ML-r²SCAN+rVV10 gives K4CdP2 (R-3m) a vibrational contribution to the free energy at 600 K of -209 meV per atom.

ML-r²SCAN gives CaCr6S8 (R-3) a vibrational contribution to the free energy at 600 K of -111 meV per atom.

ML-r²SCAN+U predicts that Cd2ZrF6 (P-1) has a vibrational contribution to the free energy at 600 K of -123 meV per atom.

ML-r²SCAN gives Sc3Fe3Ir3W6O22 (P1) a vibrational contribution to the free energy at 600 K of -49 meV per atom.

ML-r²SCAN predicts that Ag2BTe3 (Cc) has a vibrational contribution to the free energy at 600 K of -205 meV per atom.

ML-r²SCAN+rVV10 predicts that Mn2Ga2Se5 (P-3m1) has a vibrational contribution to the free energy at 600 K of -183 meV per atom.

ML-r²SCAN+rVV10 predicts that CaYAuTe3 (Pnma) has a vibrational contribution to the free energy at 600 K of -239 meV per atom.

ML-r²SCAN+U+rVV10 gives BF5 (C2/c) a vibrational contribution to the free energy at 600 K of -58 meV per atom.

ML-r²SCAN gives CdZn3O4 (P3m1) a vibrational contribution to the free energy at 600 K of -83 meV per atom.

ML-r²SCAN+U gives Rb2KFeF6 (Fm-3m) a vibrational contribution to the free energy at 600 K of -153 meV per atom.

ML-r²SCAN+rVV10 gives Ag2CdSnSe2S2 (Fmm2) a vibrational contribution to the free energy at 600 K of -210 meV per atom.

ML-r²SCAN+rVV10 predicts that Ba3TaAs3O (Pmn2_1) has a vibrational contribution to the free energy at 600 K of -193 meV per atom.

ML-r²SCAN gives BaGeMo2O8 (P-3) a vibrational contribution to the free energy at 600 K of -82 meV per atom.

ML-r²SCAN+U predicts that manganese(II) tellurite (Pnma) has a vibrational contribution to the free energy at 600 K of -78 meV per atom.

ML-r²SCAN+U predicts that Ba3FeNbO7 (I4mm) has a vibrational contribution to the free energy at 600 K of -89 meV per atom.

ML-r²SCAN gives CuMg2(AsO4)2 (P-1) a vibrational contribution to the free energy at 600 K of -24 meV per atom.

ML-r²SCAN gives barium manganese arsenide (I4/mmm) a vibrational contribution to the free energy at 600 K of -184 meV per atom.

ML-r²SCAN predicts that Hf2ThN4 (Cmcm) has a vibrational contribution to the free energy at 600 K of -70 meV per atom.

ML-r²SCAN+rVV10 gives ZnAs2S4 (P2_1/c) a vibrational contribution to the free energy at 600 K of -138 meV per atom.

ML-r²SCAN+rVV10 predicts that CsMg2Br5 (P2_1/m) has a vibrational contribution to the free energy at 600 K of -221 meV per atom.

ML-r²SCAN gives TaGa2 (Fd-3m) a vibrational contribution to the free energy at 600 K of -163 meV per atom.

ML-r²SCAN+rVV10 predicts that (ScH4)2S2O8 (P2_1/c) has a vibrational contribution to the free energy at 600 K of 79 meV per atom.

ML-r²SCAN+rVV10 predicts that Mn4Cu3SnP8Se24 (C2/c) has a vibrational contribution to the free energy at 600 K of -168 meV per atom.

ML-r²SCAN+U predicts that FeGeSbO6 (P4_2nm) has a vibrational contribution to the free energy at 600 K of -15 meV per atom.

ML-r²SCAN+rVV10 gives EuLu2Se4 (Cccm) a vibrational contribution to the free energy at 600 K of -204 meV per atom.

ML-r²SCAN+rVV10 predicts that Mn3Cu3P6Se2O18 (P-1) has a vibrational contribution to the free energy at 600 K of -31 meV per atom.

ML-r²SCAN+rVV10 predicts that NaSr5GeSe5 (Cm) has a vibrational contribution to the free energy at 600 K of -204 meV per atom.

ML-r²SCAN+rVV10 gives InC2O2H4S (P-1) a vibrational contribution to the free energy at 600 K of 93 meV per atom.

ML-r²SCAN predicts that CaZr(SO4)3 (P-43m) has a vibrational contribution to the free energy at 600 K of -15 meV per atom.

ML-r²SCAN predicts that TiInS2 (P6_3/mmc) has a vibrational contribution to the free energy at 600 K of -156 meV per atom.

ML-r²SCAN predicts that NaErSiO4 (Pnma) has a vibrational contribution to the free energy at 600 K of -33 meV per atom.

ML-r²SCAN predicts that Mn3S4 (P6_3/m) has a vibrational contribution to the free energy at 600 K of -126 meV per atom.